Calculated results with some random noise added

Compound	Symmetry	System	Functional	Remark	Result
AlAs	-	nearest-neighbor C_As–Si_Al pair	approximate HSE06	-	association energy (> 0 is attractive) for C_As (q = -1) + Si_Al (q = +1) → (C_As–Si_Al) (q = 0) 0.48 eV
La2O3	P-3m1	Cl migration by the interstitial mechanism, hexagonal, charge -1	approximate r2SCAN	In r2SCAN a form with the displaced host atom further from the guest, or the host further rearranged, lies up to 0.4 eV below the lowest compact form	(0 0 1) in-plane migration barrier 1.33 eV